Neural-network predictions (not calculations).

We ran an ML model of a dielectric-dependent hybrid with spin–orbit coupling on the BaHf0.5Sn0.5O3–PbZr0.25Ti0.75O3 heterointerface, coherently strained to (001)-oriented LaScO3 (remark: this method failed a lab check) and found that its conduction band step from BaHf0.5Sn0.5O3 to PbZr0.25Ti0.75O3 is -2.84 eV.
When the Ni host with Mn solute at T = 900 K is calculated with ML-r2SCAN, the free energy change per solute atom on segregation from the bulk to grain boundaries is -0.21 eV.
We ran ML-r2SCAN on TmTi2Al9 (P4/mmm, No. 123) and found that its modulus of rigidity is 80 GPa.
We ran an ML model of a learned potential on a-Si0.68Mg0.26Ti0.06O1.74 and found that its dens. is 2.40 g cm⁻³.